Compound	Symmetry	Theory	Remark	Result
crystalline V$_{3}$AlN$_{4}$/a-HfO$_{2}$ stack, interfacial oxygen 4.5 nm⁻²	-	ML-r2SCAN	a learned potential made the glass	unrelaxed work of separation 4.33 J/m²
Pnma LaFeO3(100) on Pnma SrSnO3(010)	-	ML-r²SCAN+rVV10 with HSE06 band edges	-	valence offset (film less substrate) 1.12 eV
Ca$_{2}$Ni$_{4}$InBi$_{3}$	P$\bar{4}$m2	ML-r2SCAN	-	plasma frequency 4.06 eV
Zr$_{2}$AuC(10$\bar{1}$4) slab	R$\bar{3}$m	ML-r2SCAN	-	work function 3.60 eV
Cu$_{2}$ZnSiTe$_{4}$(103)/Ga$_{2}$Se$_{3}$(010) interface	-	ML-r²SCAN+rVV10	this method failed a lab check	work of separation 0.70 J/m²
Cr$_{3}$TeIBr$_{3}$F$_{3}$	P3m1	ML-r²SCAN+rVV10	-	bulk modulus 26.2 GPa
LaTiO$_{2}$N (lanthanum titanium oxynitride)	P$\bar{1}$	ML-HSE06	-	predicted band gap 2.77 eV
ZnIn$_{2}$Te$_{4}$(001) with a δ-NbN(100) overlayer, lattice match 2	-	ML-r²SCAN+rVV10 with HSE06 band edges	this method failed a lab check	electron barrier 0.49 eV
Ag$_{3}$Ni	Fm$\bar{3}$m	ML-r2SCAN	-	bulk modulus 120 GPa
LaCu$_{2}$/CdZnTe$_{2}$(001) contact	-	ML-r2SCAN	-	interface energy -1.16 J/m²
amorphous Ta$_{0.43}$Bi$_{0.37}$Sr$_{0.2}$O$_{1.83}$	-	ML-r2SCAN	a learned potential made the glass	static dielectric constant 20.9
amorphous Bi$_{0.5}$Ba$_{0.5}$O$_{1.25}$	-	ML-r²SCAN with HSE06's shift	a learned potential made the glass; this method failed a lab check	predicted Tauc gap 3.11 eV